Surrogate-model predictions

- 4H-SiC, vanadium substituting for carbon next to a silicon antisite on the carbon site: surrogate HSE06 (remark: shallow levels aren't counted) charge-state transition level (+3/+2) referenced to the VBM 0.15 eV
- monoclinic HfO2, interstitial F next to interstitial N: surrogate HSE06 pair binding energy at total charge -4 -0.1 eV